Formula, Method, Remark, Estimated band gap energy by the Tauc method [eV]
amorphous Ta30Al26Hf25La19 oxide, ML-r2SCAN with HSE06's shift, a learned potential made the glass; this method failed a lab check, 5.1